Approximate values from a learned model for possibly hypothetical materials (not calculations):

When a Zn₀.₁₂₅Mg₀.₈₇₅S₀.₇₅Te₀.₂₅/In₀.₃₇₅Al₀.₆₂₅As₀.₇₅P₀.₂₅ heterostructure (substrate: InP(001)) is calculated with ML-HSE06+SOC (remark: this method failed a lab check), the ΔE_v (first layer relative to the second layer) is -0.93 eV.
When an amorphous SiO₂–HfO₂ dielectric stack whose Mg–Zr–O interlayer contains 3.6×10¹⁴ cations per square centimetre (50% Mg and 50% Zr) is calculated with ML-r2SCAN meta-GGA (remark: a learned potential made the glass; this method failed a lab check; the HfO2 is largely crystalline), the ΔVt is -0.186 V.
When melt-quenched amorphous In₂O₃–BaO–SnO₂ (52.7 mol% In₂O₃, 36.6 mol% BaO, 10.7 mol% SnO₂) is calculated with ML-r2SCAN+rVV10 (remark: a learned potential made the glass), the material density is 6.37 g/cm3.
When Sm2CuS (Cmcm) is calculated with ML-r2SCAN meta-GGA (remark: 4f levels left out), the predicted band gap is 0.00 eV.
We ran ML-r2SCAN meta-GGA on the AlMo₄S₈ (112̄3) surface (R3m) (from the bulk band edges) and found that its E_vac − E_VBM is 5.33 eV.
We ran ML-r2SCAN+rVV10 with HSE06 band edges on the Mo₅Si₃(110) (I4/mcm)/PbSe(111) (Fm3̄m) contact (remark: this method failed a lab check) and found that its E_c − E_F at the interface is -0.37 eV.
We ran ML-HSE06 hybrid DFT on Sn₅H₁₁PSb₂Se₄ (P1̄) and found that its predicted band gap is 1.68 eV.
When the K₅AsS (0001) surface (P6₃/mmc) is calculated with ML-r2SCAN+rVV10, the surface energy per unit area is 0.27 J m⁻².
We ran ML-HSE06 hybrid DFT on an Ag vacancy in silver indium sulfide (I4̄2d) (remark: further charges may be stable) and found that its transition level ε(0/-1) measured from the VBM is 0.05 eV.
When Be6SbTe2 (I4mm) is calculated with ML-r2SCAN meta-GGA, the bulk modulus B_0 is 62 GPa.
We ran ML-r2SCAN meta-GGA on PbCa₂O₄ (Imma) and found that its optical dielectric constant calculated with r2SCAN is 3.93.
We ran ML-HSE06+D3 on CF₃ (P6₃mc) and found that its predicted band gap is 9.93 eV.
When ordered CrGe₆Sb₄Mo₂.₅W₁.₅ (Cmc2₁) is calculated with ML-vdW-DF-cx, the predicted band gap is 0.00 eV.
We ran ML-r2SCAN+rVV10 on melt-quenched amorphous TeO₂–ZnO (53 mol% TeO₂, 47 mol% ZnO) (remark: a learned potential made the glass) and found that its modulus of elasticity is 52.4 GPa.
We ran ML-r2SCAN meta-GGA on the Ta₂Tm (411) surface (I4/mcm) and found that its workfunction is 3.41 eV.
We ran ML-r2SCAN+rVV10 on Rb5CoSe4 (Cmc21) and found that its shear modulus μ is 7.1 GPa.
We ran ML-r2SCAN+rVV10 on Mg(101̄1) (P6₃/mmc)/LaZn₅(101̄0) (P6/mmm) (remark: this method failed a lab check) and found that its ideal work of separation is 1.88 J m⁻².
When FrKTe (P4/nmm) is calculated with ML-r2SCAN and r2SCAN+rVV10, the optical permittivity ε_opt is 3.73.
When MnPS4 (C2/m) is calculated with ML-r2SCAN meta-GGA, the ΔH_f is -0.48 eV/atom.
We ran ML-HSE06+SOC on an In₀.₀₆₂₅Al₀.₁₂₅Ga₀.₈₁₂₅As/In₀.₂₅Ga₀.₇₅As₀.₅P₀.₅ heterostructure (substrate: AlAs(001)) (remark: this method failed a lab check) and found that its ΔE_c (second layer relative to the first layer) is 0.03 eV.
When I41/amd Mo2N(001) on R-3c AlF3(01-12) is calculated with ML-r2SCAN+rVV10 with HSE06 band edges (remark: this method failed a lab check), the E_c − E_F at the interface is 2.82 eV.
We ran ML-r2SCAN meta-GGA on hemisodium phosphate (P1̄) and found that its effective mass of holes is 18.7 m₀.
When the Zn(0001) (P6₃/mmc)/NaCl(100) (Fm3̄m) contact, fit 2 is calculated with ML-r2SCAN+rVV10 with HSE06 band edges (remark: this method failed a lab check), the E_c − E_F at the interface is 2.96 eV.
We ran ML-r2SCAN meta-GGA on HfTa2Au (P21/m) and found that its predicted band gap is 0.00 eV.